- Rh2VCu3 (space group P4/mmm, #123): ML-r²SCAN single-crystal elastic constant C66 99.8 GPa
- LaPbSi (space group Imma): ML-r²SCAN single-crystal elastic constant C66 31.1 GPa
- Zr3Sr2O8 (space group C2/m, #12): ML-r²SCAN single-crystal elastic constant C66 27.5 GPa
- Pb2Ni4Y3Si2 (space group Immm, #71): ML-r²SCAN single-crystal elastic constant C66 57.0 GPa
- Sc3VO (space group Cmcm): ML-r²SCAN single-crystal elastic constant C66 60.8 GPa
- Ni2Mo3Fe2 (space group C2/m, #12): ML-r²SCAN single-crystal elastic constant C66 111.9 GPa
- Sn2AlY (space group I4/mmm, #139): ML-r²SCAN single-crystal elastic constant C66 55.8 GPa
- GaCu4Sr5 (space group P4/mmm, #123): ML-r²SCAN single-crystal elastic constant C66 18.1 GPa
- Ge3SbAs4 (space group Cmmm, #65): ML-r²SCAN single-crystal elastic constant C66 26.4 GPa
- HgCsBr3 (space group C2/c, #15): ML-r2SCAN+rVV10 single-crystal elastic constant C66 6.9 GPa
- C28H32CdN2O4P2Mo4 (space group P-1, #2): ML-r2SCAN+rVV10 single-crystal elastic constant C66 8.0 GPa
- C6H13I2Fe2HfO11 (space group Cc, #9): ML-r2SCAN+U+rVV10 single-crystal elastic constant C66 11.1 GPa
- Ga3RhEr2 (space group Cm, #8): ML-r²SCAN single-crystal elastic constant C66 49.3 GPa
- IrMg3Y4 (space group Pm, #6): ML-r²SCAN single-crystal elastic constant C66 30.4 GPa
- GaAu8C4 (space group I4/m, #87): ML-r²SCAN single-crystal elastic constant C66 19.1 GPa
- BiInCa2 (space group Cmcm, #63): ML-r²SCAN single-crystal elastic constant C66 20.9 GPa